Neural-network predictions for known or invented materials (not first-principles results)

crystal, space group, functional, N(EF) including spin-orbit coupling [per eV per atom]
Mg3VZn8, R3m, ML-DFT-r2SCAN, 0.26